Machine-learning estimates, not calculations

## polar orthorhombic hafnium dioxide [#29], defect pair of an Al substitutional on Hf and interstitial Ni
ML-estimated HSE06 results
association energy for (Al(Hf)-Ni(i))^{3-} from Al(Hf)^{1-} + Ni(i)^{2-} (positive means attraction): 0.26 eV

## α-aluminium oxide [#167], defect pair of a P substitutional on O and interstitial Cu
ML-HSE06 results
association energy for (P(O)-Cu(i))^{3+} from P(O)^{1+} + Cu(i)^{2+} (positive means attraction): 0.17 eV